| crystal | symmetry | case | method | remark | result |
|---|---|---|---|---|---|
| monoclinic Zn4GaAlAs2Se4 | Pm | Sn substituting for As (Sn(As)) | ML-HSE06 hybrid DFT | further charges may be stable | (0/1-) level relative to the valence band maximum 0.8 eV |
| Hf | P6/mmm | dilute Cu solute | ML-r2SCAN meta-GGA | - | solution energy relative to the elemental solute 0.7 eV |